{"compound": "Ge26Al22S38Te14 glass", "method": "ML-HSE06", "remark": "a learned potential made the glass", "estimated energy gap excluding band tails [eV]": 2.24}
{"compound": "amorphous Ge9Si16As8S59Se8", "method": "ML-HSE06", "remark": "a learned potential made the glass", "estimated energy gap excluding band tails [eV]": 3.13}
{"compound": "amorphous Si57Ta39Y4 oxide", "method": "ML-HSE06", "remark": "a learned potential made the glass", "estimated E_gap (incl. tail states) [eV]": 5.12}
{"compound": "amorphous Si67Al33 oxynitride with 39% N", "method": "ML-HSE06", "remark": "a learned potential made the glass", "estimated E_gap (incl. tail states) [eV]": 4.54}
{"compound": "Sb20Si16Se51Te13 glass", "method": "ML-HSE06", "remark": "a learned potential made the glass", "estimated energy gap excluding band tails [eV]": 2.16}
{"compound": "amorphous Si72Al18Y10 oxynitride with 20% N", "method": "ML-r2SCAN", "remark": "a learned potential made the glass", "estimated E_gap (incl. tail states) [eV]": 3.81}
{"compound": "Sb18Si6Te62Se14 glass", "method": "ML-HSE06", "remark": "a learned potential made the glass", "estimated energy gap excluding band tails [eV]": 1.31}
{"compound": "90Ga2O3-10Y2O3 glass (mol%)", "method": "ML-HSE06", "remark": "a learned potential made the glass", "estimated E_gap (incl. tail states) [eV]": 4.21}
{"compound": "amorphous Ge77La23 oxynitride with 17% N", "method": "ML-HSE06", "remark": "a learned potential made the glass", "estimated E_gap (incl. tail states) [eV]": 3.99}
{"compound": "amorphous Sb13Se68Ge19", "method": "ML-HSE06", "remark": "a learned potential made the glass", "estimated energy gap excluding band tails [eV]": 2.12}
{"compound": "Ge29Sb15S31Se25 glass", "method": "ML-r²SCAN+D3", "remark": "a learned potential made the glass", "estimated energy gap excluding band tails [eV]": 1.67}
{"compound": "50SiO2-43.6SrO-6.4Ta2O5 glass (mol%)", "method": "ML-r2SCAN", "remark": "a learned potential made the glass", "estimated E_gap (incl. tail states) [eV]": 4.20}